Surrogate-model predictions

At the ML-r2SCAN+rVV10 level, Pt3Sn(111) on KBr(001) (rock salt structure) (remark: this method failed a lab check: a work of adhesion's change between two substrates) shows a work of separation W_sep of 0.49 J/m^2.

At the ML-r2SCAN+rVV10 level, P-31c Ti3O (10-11) deposited on Fm-3m HfN (100) shows a work of separation W_sep of 2.65 J/m^2.

According to ML-r2SCAN+rVV10, P-421c Pd4S (100) deposited on P-4m2 CdZnTe2 (100) [zincblende (110)] (remark: this method failed a lab check: work of separation) has a work of separation W_sep of 1.63 J/m^2.

At the ML-r2SCAN+rVV10 level, I4/mmm BaO2 (001) deposited on Ibam SiSe2 (010) shows a work of separation W_sep of 0.26 J/m^2.